amorphous Co75Zr16Mo9 / ML-r2SCAN (remark: a learned potential made the glass) / E$_{form}$: 0.05 eV/atom
Ba$_{4}$Ca$_{12}$MgIn$_{3}$Ge$_{2}$N$_{8}$ (Ibam, #72) / ML-r2SCAN / predicted E$_{g}$: 0.00 eV
GaP$_{0.0625}$As$_{0.9375}$/In$_{0.3125}$Al$_{0.6875}$As$_{0.875}$P$_{0.125}$ heterostructure, pseudomorphic on AlAs(001) / ML-HSE06+SOC (remark: this method failed a lab check) / valence-band offset (first layer minus the second layer): 0.31 eV
amorphous 91.3ZrO$_{2}$-8.7Lu$_{2}$O$_{3}$ (mol%) / ML-r2SCAN+rVV10 (remark: a learned potential made the glass) / volumetric mass density: 6.10 g cm⁻³
CaNi2Ti2O7 (Fmm2) / ML-r2SCAN+U / valence-band hole effective mass: 3.4 m0
YSi/O-terminated diamond(100) interface / ML-r2SCAN / interfacial energy per unit area (γ$_{int}$): -4.55 J m-2
amorphous 74SnO$_{2}$-19SiO$_{2}$-7TeO$_{2}$ (mol%) / ML-r2SCAN+rVV10 (remark: a learned potential made the glass) / E-modulus: 101 GPa
Rb$_{3}$SrV$_{2}$F$_{9}$ (P$\bar{3}$m1, #164) / ML-HSE06 / predicted E$_{g}$: 3.42 eV
TlBS$_{3}$ (Cc, #9) / ML-HSE06 / high-frequency dielectric constant ε$_{∞}$: 5.76
P21/c MoO2(10-1) on Immm Li2PdO2(001), fit 2 / ML-r2SCAN+rVV10 with HSE06 band edges (remark: this method failed a lab check) / electron injection barrier: 2.15 eV
CsSn$_{4}$Sb$_{12}$ (Im$\bar{3}$, #204), (1 1 0) slab / ML-r2SCAN / E$_{vac}$ − E$_{F}$: 4.13 eV
Ba2MgSi2O7 (C2/c), (010) surface / ML-r2SCAN+rVV10 / specific surface energy: 0.99 J m-2